A fitted model's guesses

[ML-r2SCAN+rVV10] rhombohedral Bi7CoBr12 (#166): electron effective mass m* = 0.9 m0
[ML-r2SCAN+rVV10] orthorhombic BaY2Se4 (#62): electron effective mass m* = 0.5 m0